non-crystalline Sn$_{26}$Si$_{4.8}$Mg$_{3.8}$O$_{65.4}$ was studied in ML-r2SCAN with HSE06's shift (remark: a learned potential made the glass; this method failed a lab check), where its predicted Tauc gap equals 2.66 eV.

amorphous Zn37Ti14Te49 was studied in ML-r2SCAN with HSE06's shift (remark: a learned potential made the glass; this method failed a lab check), where its predicted Tauc gap equals 1.43 eV.

Within ML-r2SCAN with HSE06's shift, non-crystalline Hf$_{25.1}$Pb$_{15.4}$O$_{47}$N$_{12.5}$ (remark: a learned potential made the glass; this method failed a lab check) is found to have a predicted Tauc gap of 3.02 eV.

amorphous Si71B16Zr13 oxynitride with 36% N was studied in ML-r2SCAN with HSE06's shift (remark: a learned potential made the glass; this method failed a lab check), where its predicted Tauc gap equals 4.11 eV.

Within ML-r2SCAN with HSE06's shift, non-crystalline Al$_{16.9}$Si$_{15.8}$B$_{4.1}$O$_{63.2}$ (remark: a learned potential made the glass; this method failed a lab check) is found to have a predicted Tauc gap of 6.46 eV.

Within ML-r2SCAN with HSE06's shift, non-crystalline germanium-tellurium-selenium (57 at.% Ge, 12 at.% Te and 31 at.% Se) (remark: a learned potential made the glass; this method failed a lab check) is found to have a predicted Tauc gap of 0.50 eV.

Within ML-r2SCAN with HSE06's shift, amorphous Si63Al20Zr17 oxide (remark: a learned potential made the glass; this method failed a lab check) is found to have a predicted Tauc gap of 5.85 eV.

Within ML-r2SCAN with HSE06's shift, non-crystalline sodium-indium-tellurium (14 at.% Na, 10 at.% In and 76 at.% Te) (remark: a learned potential made the glass; this method failed a lab check) is found to have a predicted Tauc gap of 0.75 eV.